Estimates, from a fitted model

For each compound: ML-estimated band gap [eV]; ML-estimated enthalpy of formation from the elements [eV/atom]; ML-estimated high-frequency permittivity; ML-estimated bulk modulus [gigapascals]; ML-estimated highest phonon frequency [cm⁻¹]
InN0.6P0.4 | 0.68 -0.14 8.6 98 526
AsPPt0.5Au0.5 | 0.45 -0.35 20.6 144 420
Fe5NaO8 | 2.0 -1.74 5.2 160 738
Na2KYH6 | 4.1 -0.42 3.24 28.0 1260
Mn0.3Cd0.7O (#225) | 2.1 -1.56 5.2 150 374
Cd4Sb2F3 | 1.1 -1.20 8.7 54 255
CoNa3P6O12 (#166) | 3.7 -2.16 2.65 38.8 1142
LuRbSiS4 | 3.6 -1.63 4.47 28.1 544
Cu0.8Al0.9Se2.2 | 1.8 -0.77 6.4 47.8 395
IrTbLiO4 (#62) | 0.47 -2.28 6.2 133 728
MgCa2SO6 (#14) | 6.7 -2.82 2.85 107 1051
AgTi6Na5Se27 | 1.1 -0.86 8.4 25.1 326
CuTaSe3 | 0.78 -0.68 11.9 38.5 259
BrHgSe | 2.2 -0.38 6.3 20.4 258
MoO2.84F0.16 | 2.7 -1.97 5.2 53 1048
Tb0.04Bi0.96VO4 | 2.6 -2.00 5.6 83 914
Ca2Cr0.97V0.03RuO6 | 0.74 -2.44 7.4 174 738
Ba0.32Sr0.68O | 4.9 -2.99 3.59 85 314
Li0.1Na1.9Ca0.004SO4 | 7.2 -2.06 2.20 42.1 1228
Te0.4S0.6 (P3221) | 1.7 -0.02 9.5 15.7 346
ZrCs2I4Br2 | 2.4 -1.62 3.88 11.6 207
Cu2CdGeS2.26Se1.74 | 1.7 -0.46 7.6 70 367
ZnDy2Te4 | 0.9 -1.28 8.2 41.0 183
BaRbSbS3 | 2.5 -1.36 4.80 21.2 337
PbK4I6 | 3.2 -1.35 3.62 11.3 127
SiHg4O6 (#9) | 2.5 -1.18 4.62 80 913
NbH8BrN4 | 3.3 -0.45 3.30 19.4 3338
In2SiAg2S6 | 2.4 -0.63 5.7 39.9 534
Cd0.8Yb0.2Bi2O6 | 1.9 -1.15 5.6 121 649
Cs3Tl2Fe2F9 | 3.2 -2.52 2.61 33.4 429
GaCsI3 | 2.3 -1.11 4.05 11.6 209
Nd4Ge6N5Cl21 | 4.4 -1.54 3.36 25.2 700